Compound; Symmetry; Case; Method; Remark; Result
CaAl₆ZnNi₅; R3̄m, No. 166; -; ML-PBEsol + SOC; -; room-temperature resistivity 12 μΩ-cm
bcc Ta; -; Si in dilute solid solution; ML-DFT (r2SCAN); -; solution enthalpy referenced to the pure solute element -0.7 eV
CdCaGeS₄; P2₁/m, No. 11; -; ML-r²SCAN+rVV10; -; ΔH_f -1.1 eV atom⁻¹
ScSi3Ag20Pd8; P1; -; ML-r²SCAN, quasi-harmonic to first order; -; r2SCAN-calculated average linear thermal expansivity at T = 300 K 17 ppm/°C
single-layer BiOCl supported on Mo(111); -; -; ML-r²SCAN+rVV10 with HSE06 band edges; this method failed a lab check; Schottky barrier Φ_n -0.6 eV
Ag(001) deposited on LiF(110); -; -; ML-r²SCAN+rVV10 with HSE06 band edges; -; Schottky barrier Φ_n 6.0 eV
β-Al₀.₅In₀.₂₅Ga₁.₂₅O₃/β-Al₁.₂₅In₀.₂₅Ga₀.₅O₃ heterostructure, coherently strained to (010)-oriented β-Al₀.₇₅Ga₁.₂₅O₃; -; -; an ML model of a dielectric-dependent hybrid + SOC; this method failed a lab check; valence band offset of β-Al₀.₅In₀.₂₅Ga₁.₂₅O₃ with respect to β-Al₁.₂₅In₀.₂₅Ga₀.₅O₃ 0.3 eV
Al₄Ga₂Sn₄Pb₂S₁₅; P6̄m2, No. 187; -; ML-hybrid DFT (HSE06); -; predicted E_gap 2.0 eV
a-SiO₂/a-HfO₂ (oxide layer: 75% Dy + 25% Ag); -; -; ML-DFT (r2SCAN); "a learned potential made the glass; this method failed a lab check; the HfO2 is largely crystalline"; Vth change -0.69 V
Sr₅Si₂O₈(SO₄); Pnma, No. 62; -; ML-DFT (r2SCAN); -; average electron effective mass 0.5 mₑ
Rb₂SrPuF₈; I4̄m2, No. 119; -; ML-DFT (r2SCAN); -; hole effective mass m_p* 40 mₑ
Ga₃BiSb₄Te₄Se₈; P1̄, No. 2; -; ML-r²SCAN and r²SCAN+rVV10; -; electronic dielectric constant 12
In₀.₆₈₇₅Al₀.₂₅Ga₀.₀₆₂₅P/Al₀.₅Ga₀.₅P₀.₆₂₅Sb₀.₃₇₅ heterostructure, coherently strained to (001)-oriented GaAs; -; -; ML-HSE06 + SOC; this method failed a lab check; conduction band offset of Al₀.₅Ga₀.₅P₀.₆₂₅Sb₀.₃₇₅ with respect to In₀.₆₈₇₅Al₀.₂₅Ga₀.₀₆₂₅P 0.0 eV
melt-quenched amorphous MgSiTiAlON (13.7 at.% Mg, 12.8 at.% Si, 9.8 at.% Ti, 6.4 at.% Al, 34.3 at.% O and 22.9 at.% N); -; -; an ML model of a learned potential; -; mass per unit volume 3.2 g/cm^3
(101)-oriented TaWGaB₂ surface; Pmmn, No. 59; -; ML-DFT (r2SCAN); -; vacuum work function 4.4 eV
amorphous Zr89B11 oxynitride with 23% N; -; -; ML-r²SCAN with HSE06's shift; "a learned potential made the glass; this method failed a lab check"; predicted optical band gap (Tauc) 3.6 eV